Approximate values from a learned model for possibly hypothetical materials.

When a Re(10-10) contact on Te3SO8(001) [P-1] is calculated with ML-r²SCAN+rVV10 with HSE06 band edges (remark: this method failed a lab check), the Φ_Bp is 2.31 eV.
When La2NiZnCa (P4/mmm) is calculated with ML-DFT (r2SCAN), the highest plasma frequency ω_p in any direction is 3.52 eV.
We ran ML-r²SCAN+rVV10 on KCr2AgSb2H2O12 (C2/c) and found that its energy spacing of the two uppermost valence bands is 0.005 eV.
When a film of MoPt2Si3 on AlGaN2(000-1) is calculated with ML-r²SCAN with HSE06 band edges (remark: this method failed a lab check), the Φ_Bp is 2.73 eV.
We ran ML-r²SCAN shifted to the HSE06 gap on IrNa6O6 (R-3, #148) and found that its birefringence at a wavelength of 589 nm is 0.095.
We ran ML-DFT (r2SCAN) on As2Ba2CsRb (P4mm, #99) and found that its r2SCAN-calculated gap in the absence of spin-orbit effects is 1.01 eV.
When F4Pd2Rb3 (Cmcm, #63) is calculated with ML-DFT (r2SCAN), the crystal density is 4.92 g cm⁻³.
We ran ML-DD-RSH-CAM on the hydrogen interstitial (H_{i}) in Ag3Se4Ta (P-43m, #215) (remark: further charges may be stable) and found that its (0/-) level's depth below the conduction band minimum is 1.41 eV.
We ran ML-DFT (r2SCAN) on CoH6MgSr (P4/nmm, #129) and found that its imaginary part of the dielectric constant due to interband transitions at 0.75 eV is 2.73.
When magnesium selenide (MgSe) (P63mc, #186) (T = 300 K) is calculated with ML-r²SCAN+rVV10, the off-diagonal contribution to lattice thermal conductivity in percent is 0.3.
When Na2O3Ru (C2/m, #12) is calculated with ML-r²SCAN + SOC, the conduction band spin splitting parameter α_c is 0.0000 eV Å.
We ran ML-DFT (r2SCAN) on Au2HfPd (I4mm, #107) and found that its cohesive energy including spin-orbit coupling is 4.97 eV per atom.